None of the values below was calculated or measured; each is a machine-learned estimate of what the named method would yield. Some random noise has been added.

In the estimated r2SCAN+rVV10 description of an overlayer of Mo(110) on C-ended W2C(110) (ζ-Fe2N structure) with C impurities at 3.8e14 cm⁻² at the buried interface (remark: this method has passed no lab check, and failed one on pairs that react), the relaxed adhesion energy (work per area to split the interface, minimized over which surface keeps the impurity) is 3.8 J/m2.
Modelling the first-neighbour pair formed by Sb on the Ge sublattice and B at a site normally held by Ge in Ge with estimated HSE06, one finds that the neutral binding energy (referenced to the two isolated neutral defects, positive if pairing is favoured) is 1.3 eV.
For substitutional Ge on the Si site at the interface of Si(001) with an overlayer of Lu5Si3 (remark: an idealized interface), the estimated r2SCAN energy of segregation (dopant at the optimal interface site minus dopant in the semiconductor) is about -0.52 eV.
In the estimated r2SCAN description of Pb(001)/Ti-ended 211 MAX-type Ti2AlC(0001) with 8.3e14 Si atoms per square centimetre between film and substrate (remark: not checked against measurements), the relaxed work of separation (cost per unit area of detaching the film, with the impurity on the more favourable face) is about 1.2 J/m2.
Evaluating the full dissociation energy (cost of separating the cluster into a vacancy and individual dopants, all neutral) for the vacancy-dopant cluster Se2GaV in germanium with estimated HSE06 gives 4.7 eV.
We report the estimated HSE06 binding energy (energy released when two neutral defects form a neutral pair) for the Cd_Si substitutional defect next to the Si vacancy in 4H-SiC as about 1.0 eV.
